# Machine-learning estimates for possibly hypothetical materials

1. a-SiLaSrOx (Si:La:Sr = 86:8:6): ML-r2SCAN meta-GGA (remark: a learned potential made the glass) energy of formation per atom -3.01 eV per atom
2. amorphous Al81Sb14Ti5 oxide: ML-r2SCAN meta-GGA (remark: a learned potential made the glass) energy of formation per atom -2.91 eV per atom
3. a-Sb–Se (46 at.% Sb and 54 at.% Se): ML-r2SCAN+D3 (remark: a learned potential made the glass) energy of formation per atom -0.15 eV per atom
4. a-As–Te–S (16 at.% As, 57 at.% Te and 27 at.% S): ML-r2SCAN+D3 (remark: a learned potential made the glass) energy of formation per atom 0.07 eV per atom